ML-r2SCAN with HSE06 band edges gives Bi on S's site in Bi2Ge2S7 in P1 (in the growth that favours it most) (remark: further charges may be stable) a defect formation energy at mid-gap of 1.15 eV.
an ML model of a dielectric-dependent hybrid + spin-orbit coupling predicts that the K0.5Na0.5NbO3/Sr0.5Ca0.5HfO3 heterojunction on a (001) PbZr0.25Ge0.75O3 substrate (remark: this method failed a lab check) has a valence-band offset (first layer minus the second layer) of 0.34 eV.